Estimated by a model fitted to DFT

| Crystal | Theory | Remark | Work of separation [J/m²] |
|---|---|---|---|
| trigonal Ta<sub>2</sub>C(10-10)/trigonal CaZn<sub>2</sub>P<sub>2</sub>(10-11) | estimated r²SCAN+rVV10 | this method failed a lab check: work of separation | 2.77 |
| Pm-3m TbZn(110) on I4/mcm Ni2B(211) | estimated r²SCAN+rVV10 | - | 3.39 |